LaRh2Si [Cmcm]
functional: ML-DFT (r2SCAN)
rigidity modulus: 48.4 GPa

Nb2In2HgTe9 [R-3m, #166]
functional: ML-r2SCAN+rVV10
rigidity modulus: 14.0 GPa

BaCa(O2)2 [C2/m, #12]
functional: ML-DFT (r2SCAN)
rigidity modulus: 36.6 GPa

Ca3Hf3ScIn9Ge16 [P4/n, #85]
functional: ML-DFT (r2SCAN)
rigidity modulus: 33.7 GPa